Machine-learning estimates, not calculations

Crystal	Space group	System	Functional	Remark	Result
monoclinic zirconium(IV) oxide	-	Cuᵢ–Re_Zr	estimated HSE06 hybrid DFT	shallow levels aren't counted	acceptor ionization energy (0/−1) 4.47 eV
HfO2	Pca21	Ta on Hf's site next to Ti on Hf's site	ML-HSE06 hybrid DFT	shallow levels aren't counted	(+2/+1) defect level above the top of the valence band 0.38 eV